formula	space group	functional	Debye sound velocity v_D [km s⁻¹]
ZrH₂	I4/mmm	ML-r²SCAN	2.42
BiY₆Sb₃As₂	C2/m	ML-r²SCAN+rVV10	2.97
SbGaO₃	Pnma	ML-r²SCAN+U	3.63
Ga₂Co₅V	I4/mmm	ML-r²SCAN	3.70